Estimated by a model fitted to DFT

compound & system & method & remark & result \\
\hline
alpha-quartz SiO$_2$ & Mg$_\text{Si}$–Na$_\text{Si}$ & ML-estimated DFT-HSE06 & shallow levels aren't counted & (−2/−3) triple acceptor level below the conduction band 3.09 eV \\
theta-Al$_2$O$_3$ & As$_\text{Al}$–W$_\text{Al}$ & surrogate DFT-HSE06 & shallow levels aren't counted & (−1/−2) double acceptor level below the conduction band 0.75 eV \\